Within ML-DFT (r2SCAN), the (10-1) surface of Co6Ge5 (space group C2/m) is found to have a work function of 4.6 eV.

Al at the Se position (Al_Se) in Ge1 Li1 Se2 (space group P-1, #2) was studied in ML-hybrid DFT (HSE06) (remark: further charges may be stable), where its transition level above valence band (0/-1) equals 1.4 eV.

Within ML-DFT (r2SCAN), the (210) surface of Al1 In1 O3 (space group Pna21, #33) is found to have a surface energy of 1.5 J/m².

Within ML-r²SCAN with HSE06 band edges, vanadium at the Ti position in magnesium titanate (space group R-3, #148) (remark: further charges may be stable) is found to have a transition level above valence band (+1/0) of 3.0 eV.

C1 Eu1 Ni3 Sm4 (space group Pmmn, #59) was studied in ML-DFT (r2SCAN), where its energy of formation equals -0.3 eV per atom.

Within ML-DFT (r2SCAN), zinc in ruthenium at 900 K is found to have a free energy of segregation to grain boundaries of -0.5 eV.

Within ML-hybrid DFT (HSE06), Br1 In2 Li1 S3 (space group R-3m, #166) is found to have a predicted band gap of 2.8 eV.

Pa on the Se site (Pa_Se) in Pa1 Pt1 Rb1 Se3 (space group Cmcm, #63) (in the growth regime where the defect forms most readily) was studied in ML-r²SCAN+rVV10 with HSE06 band edges (remark: further charges may be stable), where its formation energy with Fermi level in mid gap equals 4.3 eV.

Within ML-r²SCAN with HSE06 band edges, vanadium at the Zn position in Ba1 La2 S5 Zn1 (space group I4/mcm, #140) (in the growth regime where the defect forms most readily) (remark: further charges may be stable) is found to have a formation energy with Fermi level in mid gap of 0.3 eV.

the interface between LaIr5 and AlN(000-1) was studied in ML-DFT (r2SCAN), where its interface energy equals 1.1 J/m².

Within ML-r²SCAN+rVV10, amorphous Si21.5Al15.1B3.2O39.7N20.5 (remark: a learned potential made the glass) is found to have a Young's modulus of 143 GPa.

amorphous germanium-arsenic-tellurium (27 at.% Ge, 28 at.% As and 45 at.% Te) was studied in ML-r²SCAN+rVV10 (remark: a learned potential made the glass), where its density equals 5.3 g/cm³.

NiMn(PO4)2 (space group P21/m) was studied in ML-r²SCAN+U, where its mean electron mass equals 2.7 electron masses.

The (12-1) surface of Ga1 Mn1 Rb1 S3 (space group C2/c, #15) was studied in ML-DFT (r2SCAN), where its ionization potential equals 4.6 eV.

Within ML-r²SCAN+rVV10, Ge1 N1 Y3 (space group I-43d, #220) is found to have a plasma frequency of 2.0 eV.

Within ML-r²SCAN+rVV10 with HSE06 band edges, the cubic BAs(111)B/trigonal BaZnO2(10-10) heterointerface is found to have a valence offset (film less substrate) of 3.0 eV.

Within ML-r²SCAN+rVV10 with HSE06 band edges, Pm-3m TbZn(110) on I-42d AgAlTe2(110), fit 2 (remark: this method failed a lab check; 4f levels left out) is found to have an electron barrier of 0.7 eV.

Ge1 Mn4 Se2 (space group P-3m1, #164) was studied in ML-hybrid DFT (HSE06), where its electronic permittivity equals 7.7.

the half-Heusler HoNiSb(110)/triclinic Bi4O7(010) heterointerface was studied in ML-r²SCAN+rVV10 with HSE06 band edges (remark: 4f levels left out), where its valence offset (film less substrate) equals 1.7 eV.

Ga3 K1 P4 Sn1 (space group P-1, #2) (temperature: 300) was studied in ML-r²SCAN+rVV10, where its mean lattice thermal conductivity with one isotope of each element at 300 K by the Boltzmann equation in r2SCAN equals 5 W/(m K).

amorphous Si79La15Ta6 oxide was studied in ML-DFT (r2SCAN) (remark: a learned potential made the glass), where its formation energy equals -3.0 eV/atom.

Within ML-DFT (r2SCAN), bismuth(III) carbonate (space group P-3c1, #165) is found to have an electronic permittivity by r2SCAN of 3.8.

Ca1 Si2 Te11 Y4 (space group Cc, #9) was studied in ML-hybrid DFT (HSE06), where its predicted band gap equals 1.5 eV.

Within ML-DFT (r2SCAN), Si4SnPbS12 (space group P1) is found to have a mean electron mass of 1.1 electron masses.